Surrogate-model predictions

When the cubic InP (111)B/tetragonal BaSe$_3$ (100) interface is calculated with ML-r2SCAN+rVV10, the ideal work of separation (W$_{sep}$) is 1.3 J m⁻².
We ran ML-r2SCAN+rVV10 on R-3c Ni3C(10-14) on Fd-3m YIr2(111) and found that its ideal work of separation (W$_{sep}$) is 4.12 J m⁻².
When the S-terminated 211 MAX-type Ti$_2$SC (0001)/Zr (0001) interface is calculated with ML-r2SCAN+rVV10 (remark: this method has passed no lab check, and failed one on pairs that react), the separation work is 3.45 J m⁻².
We ran ML-r2SCAN+rVV10 on the InSe (0001) [P$\bar{6}$m2]/tetragonal HfO$_2$ (101) interface and found that its ideal work of separation (W$_{sep}$) is 0.29 J m⁻².
When P63/mmc MnBi(10-10) on Pm-3m Cu3Au(110) is calculated with ML-r2SCAN+rVV10, the ideal work of separation (W$_{sep}$) is 1.65 J m⁻².
When the rhombohedral Bi$_3$Se$_4$ (0001)/cubic InAs (110) interface is calculated with ML-r2SCAN+rVV10 (remark: this method failed a lab check: work of separation), the ideal work of separation (W$_{sep}$) is 0.23 J m⁻².
When the tetragonal Pd$_4$Se (001)/CsCl-type HoHg (110) interface is calculated with ML-r2SCAN+rVV10, the ideal work of separation (W$_{sep}$) is 3.54 J m⁻².
We ran ML-r2SCAN+rVV10 on the defect chalcopyrite ZnAl$_2$Te$_4$ (100)/tetragonal BiOBr (001) interface and found that its ideal work of separation (W$_{sep}$) is 0.14 J m⁻².
We ran ML-r2SCAN+rVV10 on the cubic CoSi$_2$ (111)/rhombohedral MgPdF$_6$ (0001) interface (remark: this method failed a lab check: work of separation) and found that its ideal work of separation (W$_{sep}$) is 3.69 J m⁻².
When R3m NiS(11-20) on I41/amd Mo2N(100) is calculated with ML-r2SCAN+rVV10, the ideal work of separation (W$_{sep}$) is 2.44 J m⁻².
We ran ML-r2SCAN+rVV10 on the tetragonal Sr$_2$Nb$_5$O$_9$ (001)/rock-salt TbAs (100) interface and found that its ideal work of separation (W$_{sep}$) is 1.83 J m⁻².
When the β-Mo$_2$N (001)/cubic TaIr$_3$ (100) interface is calculated with ML-r2SCAN+rVV10, the ideal work of separation (W$_{sep}$) is 4.69 J m⁻².